# Approximate values from a learned model for real and hypothetical materials (not calculations)

| compound | symmetry | theory | hole mass [m_e] |
|---|---|---|---|
| K4PbF6 | No. 167 | ML-r2SCAN | 8 |